Neural-network predictions for known or invented materials (not calculations):

| Compound | Symmetry | Theory | Mean electron effective mass [m_e] |
|---|---|---|---|
| cubic Lu$_{3}$RhO$_{6}$ | Ia-3, #206 | ML-r²SCAN+rVV10 | 1.63 |
| Mn3PdF8 | P2 | ML-r²SCAN+U | 7.7 |
| monoclinic Y$_{2}$Lu$_{3}$Sc$_{5}$Tl$_{10}$Te$_{20}$ | P2/m, #10 | ML-r²SCAN+rVV10 | 0.71 |
| monoclinic CsNaPaS$_{3}$ | P2$_{1}$/m, #11 | ML-r²SCAN+rVV10 | 12.7 |
| triclinic SrLa$_{3}$Ta$_{2}$V$_{2}$O$_{12}$ | P1, #1 | ML-r2SCAN | 3.6 |
| monoclinic YCCl$_{6}$ | C2, #5 | ML-r²SCAN+U+rVV10 | 7.5 |
| C19H21ClO3 | P1 | ML-r²SCAN+rVV10 | 9.2 |
| monoclinic Gd$_{2}$Ti$_{4}$O$_{11}$ | C2/c, #15 | ML-r2SCAN | 8.0 |
| monoclinic Na$_{3}$La$_{2}$PuS$_{6}$ | C2/m, #12 | ML-r²SCAN+rVV10 | 20.2 |
| tetragonal VSnO$_{4}$ | I4$_{1}$md, #109 | ML-r²SCAN+U | 3.6 |
| RbKFe2S4 | C2 | ML-r²SCAN+rVV10 | 4.9 |
| rhombohedral Pb$_{4}$Mn$_{3}$TiO$_{12}$ | R-3m, #166 | ML-r²SCAN+U | 1.06 |
| triclinic Na$_{5}$Ge$_{2}$Se$_{5}$ | P-1, #2 | ML-r²SCAN+rVV10 | 0.80 |
| monoclinic CaAgBiTe$_{3}$ | P2$_{1}$/m, #11 | ML-r²SCAN+rVV10 | 0.31 |
| triclinic Sb$_{5}$As$_{3}$P$_{2}$Se$_{3}$S$_{2}$ | P-1, #2 | ML-r2SCAN | 0.42 |
| trigonal NaPbGaF$_{6}$ | P312, #149 | ML-r2SCAN | 0.80 |
| triclinic AcTh$_{2}$SbS$_{3}$F$_{10}$ | P-1, #2 | ML-r2SCAN | 2.24 |
| Ba2AuP | I41/amd | ML-r²SCAN+rVV10 | 0.32 |
| C16H12BrTiO5As | P-1 | ML-r²SCAN+rVV10 | 12.6 |
| Ba2Mg3Ti3Ga7O21 | P-1 | ML-HSE06 with spin-orbit coupling where it matters, over all directions | 1.38 |
| monoclinic Sr$_{2}$YNpO$_{6}$ | P2$_{1}$/c, #14 | ML-r2SCAN | 21.0 |
| Pd2HfO6 | P-3m1 | ML-r2SCAN | 1.14 |
| monoclinic CaThO$_{2}$I | P2$_{1}$/m, #11 | ML-r2SCAN | 1.05 |
| rhombohedral C$_{6}$H$_{12}$SbN$_{3}$ | R3m, #160 | ML-r²SCAN+rVV10 | 1.74 |